Surrogate-model predictions

ferroelectric orthorhombic HfO2, defect pair of interstitial vanadium and C substituting for O / ML-hybrid DFT (HSE06) / binding energy of the complex (energy released on pairing) for (C_O–vanadium_i)^{7+} formed from C_O^{4+} + vanadium_i^{3+} -1.19 eV